Surrogate-model predictions for known or invented materials:

the Al0.625Ga0.375As0.125Sb0.875/In0.1875Al0.3125Ga0.5As0.375Sb0.625 heterojunction, coherently strained to (110)-oriented GaSb was studied in ML-HSE06 with spin–orbit coupling (remark: this method failed a lab check), where its CBO (second layer relative to the first layer) equals -0.6 eV.
the Cd0.0625Mg0.9375Se/ZnTe heterojunction, coherently strained to (110)-oriented Cd0.0625Mg0.9375Se was studied in ML-HSE06 with spin–orbit coupling (remark: this method failed a lab check), where its CBO (second layer relative to the first layer) equals 0.6 eV.
Within ML-HSE06 with spin–orbit coupling, the Ge/Si0.1875Ge0.75Sn0.0625 heterojunction, coherently strained to (001)-oriented GaAs (remark: this method failed a lab check) is found to have a CBO (second layer relative to the first layer) of 0.0 eV.
Within ML-HSE06 with spin–orbit coupling, Ge/AlAs0.5Sb0.5 on InP(001) (remark: this method failed a lab check) is found to have a CBO (second layer relative to the first layer) of 0.6 eV.
the AlSb/In0.0625Al0.625Ga0.3125As0.1875Sb0.8125 heterojunction, coherently strained to (001)-oriented Al0.9375Ga0.0625Sb was studied in ML-HSE06 with spin–orbit coupling (remark: this method failed a lab check), where its CBO (second layer relative to the first layer) equals -0.2 eV.
the Al0.875Ga0.125As0.8125Sb0.1875/Al0.1875Ga0.8125As0.875P0.125 heterojunction, coherently strained to (001)-oriented GaAs was studied in ML-HSE06 with spin–orbit coupling (remark: this method failed a lab check), where its CBO (second layer relative to the first layer) equals 0.1 eV.
Within ML-HSE06 with spin–orbit coupling, Si0.125Ge0.75Sn0.125/Si on Co(001) (remark: this method failed a lab check) is found to have a CBO (second layer relative to the first layer) of -0.5 eV.
the Ge0.9375Sn0.0625/Si0.78125Ge0.21875 heterojunction, coherently strained to (110)-oriented Ge was studied in ML-HSE06 with spin–orbit coupling (remark: this method failed a lab check), where its CBO (second layer relative to the first layer) equals -0.2 eV.
Within ML-HSE06 with spin–orbit coupling, the GaSb/In0.6875Ga0.3125As0.4375Sb0.5625 heterojunction, coherently strained to (001)-oriented InAs (remark: this method failed a lab check) is found to have a CBO (second layer relative to the first layer) of -0.6 eV.
AlP0.25Sb0.75/GaAs0.875Sb0.125 on GaSb(110) was studied in ML-HSE06 with spin–orbit coupling (remark: this method failed a lab check), where its CBO (second layer relative to the first layer) equals -1.2 eV.
Within ML-HSE06 with spin–orbit coupling, the Ga0.6875Al0.3125Sb0.75P0.25/In0.625Al0.375As0.4375P0.5625 heterojunction, coherently strained to (001)-oriented InP (remark: this method failed a lab check) is found to have a CBO (second layer relative to the first layer) of -0.4 eV.
Within ML-HSE06 with spin–orbit coupling, the GaAs/In0.5625Al0.125Ga0.3125P heterojunction, coherently strained to (001)-oriented AlP (remark: this method failed a lab check) is found to have a CBO (second layer relative to the first layer) of -0.1 eV.